Machine-learning estimates, not calculations

zinc-blende ZnSe, Y_{Zn}-Ta_{Zn} pair | surrogate HSE06 (remark: shallow levels aren't counted) | ε(0/1+) − Ev: 2 eV
monoclinic HfO2 in #14, Sr_{Hf}-Be_{Hf} pair | surrogate HSE06 (remark: shallow levels aren't counted) | ε(2-/1-) − Ev: 1.36 eV
4H-SiC in #186, H_{i}-In_{C} pair | ML-HSE06 (remark: shallow levels aren't counted) | ε(0/1+) − Ev: 0.97 eV
Cu2O in Pn-3m, interstitial Cr next to interstitial H | ML-predicted HSE06 (remark: shallow levels aren't counted) | ε(0/1+) − Ev: 1.62 eV
zinc-blende ZnS in #216, F_{i}-Sc_{Zn} pair | ML-predicted HSE06 (remark: shallow levels aren't counted) | ε(0/1+) − Ev: 0.07 eV
α-Al2O3 in #167, Fe_{i}-C_{Al} pair | ML-estimated HSE06 (remark: shallow levels aren't counted) | ε(0/1+) − Ev: 4.5 eV
baddeleyite (ZrO2), In_{Zr}-As_{O} pair | ML-HSE06 (remark: shallow levels aren't counted) | ε(4+/6+) − Ev: 0.98 eV
α-quartz SiO2, Sc_{Si}-Lu_{Si} pair | ML-predicted HSE06 (remark: shallow levels aren't counted) | ε(2-/1-) − Ev: 3.49 eV
cubic Y2O3 in Ia-3, Al on Y's site next to Mg on Y's site | ML-HSE06 (remark: shallow levels aren't counted) | ε(0/1+) − Ev: 1.17 eV
diamond cubic Si in Fd-3m, Ag on Si's site next to O on Si's site | ML-predicted HSE06 (remark: shallow levels aren't counted) | ε(1-/0) − Ev: 0.83 eV
hexagonal GaN, Se_{N}-Li_{Ga} pair | estimated HSE06 (remark: shallow levels aren't counted) | ε(0/1+) − Ev: 0.49 eV
HfZrO4 in Pc, N on O's site next to Se on O's site, an ordered alloy | ML-estimated HSE06 (remark: shallow levels aren't counted) | ε(1-/1+) − Ev: 2.56 eV
zinc-blende GaAs in F-43m, Se on As's site next to interstitial vanadium (V, which isn't a vacancy) | estimated HSE06 (remark: shallow levels aren't counted) | ε(1+/2+) − Ev: 0.78 eV
sinoite (Si2N2O), Fe_{i}-F_{N} pair | ML-predicted HSE06 (remark: shallow levels aren't counted) | ε(2+/3+) − Ev: 1.31 eV
zinc-blende CdTe in #216, Ti_{Cd}-In_{Cd} pair | estimated HSE06 (remark: shallow levels aren't counted) | ε(2+/3+) − Ev: 0.54 eV
cassiterite (SnO2), H_{i}-Ca_{Sn} pair | ML-HSE06 (remark: shallow levels aren't counted) | ε(0/1+) − Ev: 0.59 eV
HfSiO4 in I41/amd, Al on Si's site next to interstitial Mn | ML-estimated HSE06 (remark: shallow levels aren't counted) | ε(2+/3+) − Ev: 1.64 eV
β-Ga2O3 in C2/m, B on Ga's site next to C on O's site | surrogate HSE06 (remark: shallow levels aren't counted) | ε(2+/4+) − Ev: 2.38 eV
h-BN in #194, Mg_{B}-Ga_{B} pair | ML-estimated HSE06 (remark: shallow levels aren't counted) | ε(1-/0) − Ev: 2.33 eV
InGaZnO4 in P2/m, As on In's site next to Ca on Ga's site, an ordered alloy | ML-predicted HSE06 (remark: shallow levels aren't counted) | ε(1+/2+) − Ev: 0.08 eV
α-SnO in P4/nmm, Ge on Sn's site next to Sc on Sn's site | ML-HSE06 (remark: shallow levels aren't counted) | ε(1-/1+) − Ev: 0.29 eV
c-In2O3, Sr_{In}-Sc_{In} pair | surrogate HSE06 (remark: shallow levels aren't counted) | ε(1-/0) − Ev: 0.88 eV